monolayer Bi2Te3/Ag (111) interface by ML-r2SCAN+rVV10 → work per unit area to rigidly separate the interface 0.80 J/m2
monolayer SnO/Re (0001) interface by ML-r2SCAN+rVV10 → work per unit area to rigidly separate the interface 1.65 J/m2
monolayer HfS2/Sb (01-12) interface by ML-r2SCAN+rVV10 → work per unit area to rigidly separate the interface 0.34 J/m2
monolayer HfS2/Ru (11-20) interface by ML-r2SCAN+rVV10 → work per unit area to rigidly separate the interface 2.78 J/m2
monolayer h-BN on Bi(01-12) by ML-r2SCAN+rVV10 → work per unit area to rigidly separate the interface 0.27 J/m2
monolayer Bi2Se3/RhTe2 interface by ML-r2SCAN+rVV10 → work per unit area to rigidly separate the interface 0.30 J/m2
monolayer MoSi2N4 on Os(0001) by ML-r2SCAN+rVV10 → work per unit area to rigidly separate the interface 0.45 J/m2
monolayer HfSe2/Cu (100) interface by ML-r2SCAN+rVV10 → work per unit area to rigidly separate the interface 0.94 J/m2
monolayer phosphorene on MoSi2(110) by ML-r2SCAN+rVV10 → work per unit area to rigidly separate the interface 1.70 J/m2
monolayer WS2/AuIn2 (111) interface by ML-r2SCAN+rVV10 → work per unit area to rigidly separate the interface 0.40 J/m2
monolayer HfSe2/Y (10-10) interface by ML-r2SCAN+rVV10 → work per unit area to rigidly separate the interface 2.08 J/m2
monolayer PtSe2/Pd (111) interface by ML-r2SCAN+rVV10 → work per unit area to rigidly separate the interface 1.69 J/m2
monolayer TiS3/NiSi2 (111) interface by ML-r2SCAN+rVV10 → work per unit area to rigidly separate the interface 0.62 J/m2
monolayer BiOCl/Pb (111) interface by ML-r2SCAN+rVV10 → work per unit area to rigidly separate the interface 0.29 J/m2
monolayer ZrSe2/Rh (111) interface by ML-r2SCAN+rVV10 → work per unit area to rigidly separate the interface 1.57 J/m2
monolayer WSi2N4 on ZrSiS by ML-r2SCAN+rVV10 → work per unit area to rigidly separate the interface 0.32 J/m2
monolayer SnSe2 on CuZn(110) by ML-r2SCAN+rVV10 → work per unit area to rigidly separate the interface 3.77 J/m2
monolayer BiOI on Ag(100) by ML-r2SCAN+rVV10 → work per unit area to rigidly separate the interface 0.50 J/m2
monolayer MoSSe (S side down)/Sn (100) interface by ML-r2SCAN+rVV10 → work per unit area to rigidly separate the interface 0.44 J/m2
monolayer MoTe2/Ta (111) interface by ML-r2SCAN+rVV10 → work per unit area to rigidly separate the interface 1.62 J/m2
monolayer PdSe2/CoSi2 (110) interface by ML-r2SCAN+rVV10 → work per unit area to rigidly separate the interface 2.53 J/m2
monolayer MoSi2N4/TaC (100) interface by ML-r2SCAN+rVV10 → work per unit area to rigidly separate the interface 0.48 J/m2
monolayer SnS on Hf(10-10) by ML-r2SCAN+rVV10 → work per unit area to rigidly separate the interface 4.67 J/m2
monolayer arsenene/Au (110) interface by ML-r2SCAN+rVV10 → work per unit area to rigidly separate the interface 1.00 J/m2